Learned estimates of DFT results for known or invented materials (not calculations):

2L-NiI2O8; ML-r²SCAN+rVV10 (remark: this method failed a lab check); work of separation: 0.502 J/m²
2L-V2NiSe4; ML-r²SCAN+rVV10 (remark: this method failed a lab check); work of separation: 0.375 J/m²
2L-CuC3NH4I; ML-r²SCAN+rVV10 (remark: this method failed a lab check); work of separation: 0.224 J/m²
2L-CoBiP2S6; ML-r²SCAN+rVV10 (remark: this method failed a lab check); work of separation: 0.265 J/m²
2L-HgCdBiBr; ML-r²SCAN+rVV10 (remark: this method failed a lab check); work of separation: 0.309 J/m²
2L-GaSiTe3; ML-r²SCAN+rVV10 (remark: this method failed a lab check); work of separation: 0.271 J/m²
bilayer Sb2S2O; ML-r²SCAN+rVV10 (remark: this method failed a lab check); work of separation: 0.352 J/m²
bilayer SrBi2O4; ML-r²SCAN+rVV10 (remark: this method failed a lab check); work of separation: 0.353 J/m²
2L-NaCoO2; ML-r²SCAN+rVV10 (remark: this method failed a lab check); work of separation: 0.486 J/m²
2L-SiH; ML-r²SCAN+rVV10 (remark: this method failed a lab check); work of separation: 0.155 J/m²
2L-SiP2S6; ML-r²SCAN+rVV10 (remark: this method failed a lab check); work of separation: 0.259 J/m²
2L-PbO; ML-r²SCAN+rVV10 (remark: this method failed a lab check); work of separation: 0.352 J/m²
CuBiP2Se6 homobilayer (parent space group 148); ML-r²SCAN+rVV10 (remark: this method failed a lab check); work of separation: 0.271 J/m²
2L-NiC2N2Se2; ML-r²SCAN+rVV10 (remark: this method failed a lab check); work of separation: 0.231 J/m²
2L-Nb2PtSe6; ML-r²SCAN+rVV10 (remark: this method failed a lab check); work of separation: 0.354 J/m²
2L-GaSiS; ML-r²SCAN+rVV10 (remark: this method failed a lab check); work of separation: 0.248 J/m²
2L-La2PI2; ML-r²SCAN+rVV10 (remark: this method failed a lab check); work of separation: 0.207 J/m²
2L-Nb2CuS4; ML-r²SCAN+rVV10 (remark: this method failed a lab check); work of separation: 0.404 J/m²
2L-Ta2NiTe6; ML-r²SCAN+rVV10 (remark: this method failed a lab check); work of separation: 0.350 J/m²
bilayer Ni3Si4O10(OH)2; ML-r²SCAN+rVV10 (remark: this method failed a lab check); work of separation: 0.290 J/m²
bilayer CoI2; ML-r²SCAN+rVV10 (remark: this method failed a lab check); work of separation: 0.217 J/m²
2L-MgCl2; ML-r²SCAN+rVV10 (remark: this method failed a lab check); work of separation: 0.168 J/m²
2L-MnBr2; ML-r²SCAN+rVV10 (remark: this method failed a lab check); work of separation: 0.195 J/m²
2L-Bi4Te3Se3; ML-r²SCAN+rVV10 (remark: this method failed a lab check); work of separation: 0.292 J/m²
bilayer Pt3SeRh7; ML-r²SCAN+rVV10 (remark: this method failed a lab check); work of separation: 0.457 J/m²
2L-AgGaSO3F3; ML-r²SCAN+rVV10 (remark: this method failed a lab check); work of separation: 0.294 J/m²
bilayer ScSbSe4; ML-r²SCAN+rVV10 (remark: this method failed a lab check); work of separation: 0.293 J/m²
bilayer Ta2PtSe6; ML-r²SCAN+rVV10 (remark: this method failed a lab check); work of separation: 0.343 J/m²
2L-NbCrSe5; ML-r²SCAN+rVV10 (remark: this method failed a lab check); work of separation: 0.411 J/m²
2L-PtI2O6; ML-r²SCAN+rVV10 (remark: this method failed a lab check); work of separation: 0.770 J/m²
2L-CuC2Te2O6F6; ML-r²SCAN+rVV10 (remark: this method failed a lab check); work of separation: 0.282 J/m²
2L-LaTe2S; ML-r²SCAN+rVV10 (remark: this method failed a lab check); work of separation: 0.381 J/m²